Wherever a method is named below, the value is a machine-learned estimate of what it would give, not a calculation or measurement. Some random noise has been added.

For a vacancy with two In on neighbouring lattice sites in elemental silicon (Si) with Na at an interstitial site attached (remark: all defects neutral), the interstitial-to-cluster binding energy expected from ML-HSE06 is 1.7 eV.
Property: relaxed adhesion energy (work per area to split the interface, minimized over which surface keeps the impurity); system: Ag(111) on C40-type VSi2(11-21) with an amount of B equivalent to 0.14 ML trapped beneath the film (remark: this method has passed no lab check, and failed one on pairs that react); ML-r2SCAN+rVV10 value: 2.4 J/m².
The value we adopt for the ML-r2SCAN segregation energy per atom (most stable interface position minus a position inside the semiconductor) of the S interstitial at the junction of a-Al0.8Y0.2O1.5 and Ge(001) (remark: an idealized interface; a learned potential made the glass) is about -1.3 eV.
Result for Bi(0001) on MnP-type PtSi(111) with Si at an areal density of 2.3 nm^-2 trapped beneath the film (remark: this method has passed no lab check, and failed one on pairs that react), ML-r2SCAN+rVV10 level, work of separation (relaxed, with the impurity staying on whichever surface gives the lower energy): 0.9 J/m².
Note that the ML-HSE06 E_bind (positive = bound) for neutral pair from neutral constituents for the Au–H complex (Au_Ge–H_i) in α-Ge is 1.2 eV.
